Rough figures, taken from calculations and perturbed at random.

The approximate r2SCAN value of the (0/-1) charge transition level above the VBM for the complex formed by C on the O site and C on the O site in α-quartz silica is about 5.4 eV.
The approximate HSE06 (-1/-3) charge transition level above the VBM for the complex formed by Y on the Al site and interstitial N in wurtzite aluminum nitride is 4.8 eV.
Within approximate r2SCAN, the (+1/-1) charge transition level above the VBM for the complex formed by F on the O site and Ga on the Al site in θ-alumina comes to about 4.4 eV.
When Si on N's site next to interstitial H in beta-Si3N4 (P63/m) is treated with approximate PBE0, the (0/-2) charge transition level above the VBM is 5.4 eV.
Approximate r2SCAN (0/-1) charge transition level above the VBM for interstitial N in wurtzite AlN (P63mc): 2.00 eV.
For the complex formed by a H interstitial and a H interstitial in bixbyite yttrium oxide, the (+2/0) charge transition level above the VBM at the approximate PBE0 level of theory is about 3.63 eV.
The approximate HSE06 number for the (+1/0) charge transition level above the VBM of Zn on Si's site next to interstitial Fe in diamond cubic Si (Fd-3m) (remark: at or just beyond a band edge in HSE06) is 0.00 eV.
For Sr on Hf's site next to Ti on Hf's site in HfZrO4 (Pc, an ordered alloy) (remark: the host may rearrange around Sr_Hf–Ti_Hf(+1); a lower state of Sr_Hf–Ti_Hf(+1) may be missing; the host may rearrange around Sr_Hf–Ti_Hf(0)), we find the approximate r2SCAN (+1/0) charge transition level above the VBM to be about -0.29 eV.
Using approximate HSE06, we find that the (0/-1) charge transition level above the VBM for the complex formed by F on the O site and Hf on the Al site in α-alumina (#167) is 6.49 eV.
Going by approximate r2SCAN, the (0/-2) charge transition level above the VBM for the complex formed by Ta on the Hf site and a N interstitial in monoclinic hafnium oxide (#14) (remark: Ta_Hf–N_i(-2) can rearrange into a lower defect; Ta_Hf–N_i can rearrange into a lower defect) should be about 2.84 eV.
For Ca on Ga's site next to interstitial F in wurtzite GaN (P63mc) (remark: Ca_Ga–F_i can rearrange into a lower defect), the (-1/-2) charge transition level above the VBM at the approximate HSE06 level of theory is 1.82 eV.
[approximate HSE06] The (+2/+1) charge transition level above the VBM for the complex formed by C on the N site and F on the N site in hexagonal gallium nitride is 0.21 eV.
Checked the approximate r2SCAN (+1/0) charge transition level above the VBM for the complex formed by Si on the Zr site and Ti on the Zr site in monoclinic zirconia and got about 0.2 eV.
